| Formula | Symmetry | System | Method | Remark | VBM depth below vacuum [eV] |
|---|---|---|---|---|---|
| AcTmSc3BO9 | P-1 | (01-2) surface | ML-r²SCAN | 4f levels left out | 6.0 |
| ordered In0.5Ga0.25Al0.25Se | I-42m, no. 121 | (110)-oriented surface | ML-r2SCAN+rVV10 | - | 4.8 |